ML-r²SCAN+rVV10 predicts that Ta2O5-HfO2-SiO2 glass (molar ratio 37.9:38.6:23.4) (remark: a learned potential made the glass) has a formation energy relative to the pure elements of -3.18 eV per atom.
ML-r²SCAN+rVV10 gives ZrSiSe (001) deposited on RbHoSe2 (0001) (remark: this method failed a lab check) a work of separation (WoS) of 0.34 J m-2.
ML-r²SCAN with HSE06 band edges gives a fluorine interstitial in zirconium tetrafluoride (P21/c) (remark: further charges may be stable) a (0/-) thermodynamic transition level above the valence band edge of 2.50 eV.
ML-r2SCAN predicts that Co1 In1 Y2 (P4/mmm) has a heat of formation of -0.39 eV per atom.
ML-r²SCAN+U+rVV10 predicts that F6 Na1 W1 (C2/c) has a predicted energy band gap of 1.99 eV.
ML-r2SCAN gives BaSn3Ge (Cm) a plasma energy ħω_p (r2SCAN) of 4.03 eV.
ML-r2SCAN predicts that PdRu on amorphous Al2O3 with 4.5 O/nm² between them (remark: a learned potential made the glass; this method failed a lab check) has a WF_eff of 5.74 eV.
ML-r²SCAN with HSE06's shift predicts that Ge40Se38Si12Sb10 glass (remark: a learned potential made the glass; this method failed a lab check) has a predicted Tauc gap of 0.74 eV.
ML-r²SCAN+rVV10 predicts that BaTe (100) deposited on Ru (0001) (remark: this method failed a lab check) has a work of separation (WoS) of 1.56 J m-2.
ML-r²SCAN, quasi-harmonic to first order predicts that Li4Sc8Ta3VO24 (R3) has an α_V/3 at room temperature (r2SCAN) of 9.5 ×10⁻⁶ K⁻¹.
ML-r²SCAN+rVV10 predicts that the SnSbO3F homobilayer (remark: this method failed a lab check) has a reversible work of separation per unit interface area of 0.421 J m-2.
ML-r2SCAN gives a dilute Si dopant in titanium (P63/mmc) a ΔH_sol (elemental solute reference) of -1.37 eV.
ML-r²SCAN+rVV10 gives C15Si85 glass (density 2.272 g/cm³) (remark: a learned potential made the glass) an elastic modulus of 124 GPa.
ML-r2SCAN predicts that the In2 O7 V2(111) surface (Fd-3m) has a surface energy per unit area of 0.77 J m-2.
ML-r²SCAN+D3 gives Sb41Ga27As25Si7 glass (remark: a learned potential made the glass) a predicted band gap excluding tail states of 1.29 eV.
ML-r²SCAN+U gives Fe3 In4 Mn1 O12 (C2/c) a heat of formation of -1.84 eV per atom.